Learned estimates of DFT results for possibly hypothetical materials (not first-principles results).

With ML-r2SCAN+rVV10 with HSE06 band edges, we obtain for the VSe$_{2}$/1L-GaS contact (remark: this method failed a lab check) an electron barrier of 1.6 eV.
Calculations on the RuAl (110)/1L-Sb$_{2}$Te$_{3}$ contact with ML-r2SCAN+rVV10 with HSE06 band edges (remark: this method failed a lab check) yield an electron barrier of -0.1 eV.
Calculations on the TaC (100)/1L-GaSe contact with ML-r2SCAN+rVV10 with HSE06 band edges (remark: this method failed a lab check) yield an electron barrier of 0.4 eV.
Calculations on the VTe$_{2}$/1L-MoSSe (Se side down) contact with ML-r2SCAN+rVV10 with HSE06 band edges (remark: this method failed a lab check) yield an electron barrier of 1.2 eV.
Calculations on the Hf (0001)/1L-HfSe$_{2}$ contact with ML-r2SCAN+rVV10 with HSE06 band edges (remark: this method failed a lab check) yield an electron barrier of 0.2 eV.
With ML-r2SCAN+rVV10 with HSE06 band edges, we obtain for monolayer GaSe on Pd(111) (remark: this method failed a lab check) an electron barrier of 1.2 eV.
Calculations on the W (111)/1L-SnSe$_{2}$ contact with ML-r2SCAN+rVV10 with HSE06 band edges (remark: this method failed a lab check) yield an electron barrier of 0.3 eV.
Calculations on the Ni (100)/1L-HfSe$_{2}$ contact with ML-r2SCAN+rVV10 with HSE06 band edges (remark: this method failed a lab check) yield an electron barrier of 0.2 eV.
With ML-r2SCAN+rVV10 with HSE06 band edges, we obtain for the Bi (01$\bar{1}$2)/1L-Bi$_{2}$Te$_{3}$ contact (remark: this method failed a lab check) an electron barrier of -0.7 eV.
With ML-r2SCAN+rVV10 with HSE06 band edges, we obtain for the RuAl (110)/1L-WSSe (Se side down) contact (remark: this method failed a lab check) an electron barrier of 1.0 eV.
Calculations on the Cd (0001)/1L-GaTe contact with ML-r2SCAN+rVV10 with HSE06 band edges (remark: this method failed a lab check) yield an electron barrier of 0.4 eV.
With ML-r2SCAN+rVV10 with HSE06 band edges, we obtain for monolayer h-BN on Tl(0001) (remark: this method failed a lab check) an electron barrier of 2.2 eV.
Calculations on the Au (111)/1L-ZrSe$_{3}$ contact with ML-r2SCAN+rVV10 with HSE06 band edges (remark: this method failed a lab check) yield an electron barrier of 0.3 eV.
Calculations on the CoSi$_{2}$ (110)/1L-SnS$_{2}$ contact with ML-r2SCAN+rVV10 with HSE06 band edges (remark: this method failed a lab check) yield an electron barrier of 0.6 eV.
Calculations on the Co (0001)/1L-MoS$_{2}$ contact with ML-r2SCAN+rVV10 with HSE06 band edges (remark: this method failed a lab check) yield an electron barrier of 0.7 eV.
With ML-r2SCAN+rVV10 with HSE06 band edges, we obtain for monolayer PtS2 on TaSe2 (remark: this method failed a lab check) an electron barrier of 1.3 eV.
With ML-r2SCAN+rVV10 with HSE06 band edges, we obtain for the VTe$_{2}$/1L-ZrSe$_{3}$ contact (remark: this method failed a lab check) an electron barrier of 0.4 eV.
Calculations on the TaS$_{2}$/1L-SnS$_{2}$ contact with ML-r2SCAN+rVV10 with HSE06 band edges (remark: this method failed a lab check) yield an electron barrier of 1.1 eV.
With ML-r2SCAN+rVV10 with HSE06 band edges, we obtain for the W (110)/1L-Bi$_{2}$Te$_{3}$ contact (remark: this method failed a lab check) an electron barrier of -0.6 eV.
With ML-r2SCAN+rVV10 with HSE06 band edges, we obtain for the graphite/1L-α-In$_{2}$Se$_{3}$ (tetrahedral In down) contact (remark: this method failed a lab check) an electron barrier of 0.5 eV.
Calculations on the Y (0001)/1L-MoS$_{2}$ contact with ML-r2SCAN+rVV10 with HSE06 band edges (remark: this method failed a lab check) yield an electron barrier of 0.5 eV.
With ML-r2SCAN+rVV10 with HSE06 band edges, we obtain for the ZrC (100)/1L-MoSi$_{2}$N$_{4}$ contact (remark: this method failed a lab check) an electron barrier of 0.2 eV.
Calculations on the Bi (0001)/1L-MoSe$_{2}$ contact with ML-r2SCAN+rVV10 with HSE06 band edges (remark: this method failed a lab check) yield an electron barrier of 0.3 eV.
With ML-r2SCAN+rVV10 with HSE06 band edges, we obtain for the In (001)/1L-PbI$_{2}$ contact (remark: this method failed a lab check) an electron barrier of -0.2 eV.
Calculations on monolayer PbI2 on graphite with ML-r2SCAN+rVV10 with HSE06 band edges (remark: this method failed a lab check) yield an electron barrier of 0.2 eV.
Calculations on the CoSi$_{2}$ (110)/1L-WSSe (Se side down) contact with ML-r2SCAN+rVV10 with HSE06 band edges (remark: this method failed a lab check) yield an electron barrier of 1.1 eV.
Calculations on the ZrN (100)/1L-InSe contact with ML-r2SCAN+rVV10 with HSE06 band edges (remark: this method failed a lab check) yield an electron barrier of 0.3 eV.
With ML-r2SCAN+rVV10 with HSE06 band edges, we obtain for monolayer GeSe on In(101) (remark: this method failed a lab check) an electron barrier of 0.7 eV.
Calculations on monolayer ZrS2 on VN(100) with ML-r2SCAN+rVV10 with HSE06 band edges (remark: this method failed a lab check) yield an electron barrier of 0.3 eV.
With ML-r2SCAN+rVV10 with HSE06 band edges, we obtain for the VS$_{2}$/1L-GaTe contact (remark: this method failed a lab check) an electron barrier of 1.6 eV.
With ML-r2SCAN+rVV10 with HSE06 band edges, we obtain for the NiSi$_{2}$ (110)/1L-GaSe contact (remark: this method failed a lab check) an electron barrier of 1.3 eV.
Calculations on monolayer arsenene on W(100) with ML-r2SCAN+rVV10 with HSE06 band edges (remark: this method failed a lab check) yield an electron barrier of 1.2 eV.